* PdMgZrSb [F-43m]: ML-r²SCAN optical absorption per unit volume of a small spherical particle in water between 700 and 1350 nm 7.00 μm²/μm³
* triclinic SrZnGa₃Ag₂Sn [P1]: ML-r²SCAN imaginary part of the interband dielectric function at 1.5 eV 27.8
* tetragonal Ti₄Ir₅P [P4/mmm]: ML-r²SCAN reflectivity at 633 nm 50.8 %
* monoclinic Sm₂GaBi₃I₂O₈ [P2₁/c]: ML-r2SCAN shifted to the HSE06 gap refractive index nc at 589 nm 2.39
* orthorhombic HfMoN [Pmn2₁]: ML-r²SCAN modulus of hydrostatic compression 263 GPa
* chalcopyrite BeSnP₂, at T = 300 K: ML-r²SCAN percentage of κ_lat carried by phonon coherences 0.0
* Ga(010) on C(001) (diamond structure): ML-r2SCAN+rVV10 (remark: this method failed a lab check) equilibrium contact angle 29 degrees
* Hf4Ti8In3Sb3C6 [Pm]: ML-r²SCAN real relative permittivity (n² − k²) at 633 nm 4.2
* tetragonal Sc₂Ni₄GaAs₃ [P4̄m2]: ML-r²SCAN imaginary part of the interband dielectric function at 3 eV 12.7
* hexagonal YIr₂Ga [P6₃/mmc]: ML-r²SCAN estimated band gap with SOC 0.00 eV
* AuIn2S3Cl [R-3m]: ML-r²SCAN hole effective mass along c 6.5 m₀
* orthorhombic LaCo₂Sn₈ [Cccm]: ML-r²SCAN shear wave velocity 2.10 km/s
* hexagonal Sr₃(TeO₆)(HfO₃) [P6₃]: ML-GW (G0W0@r2SCAN) estimated smallest direct band-gap energy Eg,dir 5.94 eV
* orthorhombic SrCo₃Al₂ [Cmmm]: ML-r²SCAN LSPR quality factor −ε′/ε″ (λ = 633 nm) 0.18
* hexagonal SrLaPt₂Sb₂ [P6₃/mmc]: ML-r²SCAN lowest bare plasma energy over all polarisations 0.99 eV
* tetragonal GeO₂ (110) on BaMgF₄ (010), coincidence cell 2: ML-r2SCAN+rVV10 interfacial dipole energy 1.08 eV
* tetragonal YNiSn₃ [I4mm]: ML-r²SCAN optical absorption per unit volume of a small spherical particle in water between 400 and 700 nm 11.9 μm²/μm³
* CaRhSr2 [Cmcm]: ML-r²SCAN optical absorption per unit volume of a small spherical particle in water between 400 and 700 nm 29.2 μm²/μm³
* orthorhombic Ta₂LaPdN [Pmmn]: ML-r²SCAN N(EF) 0.565 per eV per atom
* cubic Ca₅Pu₂Ti₃O₁₅ [I2₁3]: ML-r2SCAN shifted to the HSE06 gap Abbe number Vd 28.5
* tetragonal SrHf₂Zn₂ [P4/mbm]: ML-r²SCAN optical absorption per unit volume of a small spherical particle in water between 400 and 700 nm 20.5 μm²/μm³
* Ba₂PbO₄ (110) on an AgAlSe₂ (101) substrate: ML-r2SCAN+rVV10 with HSE06 band edges conduction band discontinuity ΔEc (positive if higher in Ba₂PbO₄) -1.25 eV
* La6CBi2 [Fm-3m]: ML-r2SCAN+rVV10 reflectivity at 550 nm 34.2 %
* Al (110) on Mn₃Ga (001), coincidence cell 2: ML-r2SCAN+rVV10 contact potential difference Φ(Al) − Φ(Mn₃Ga) -0.05 eV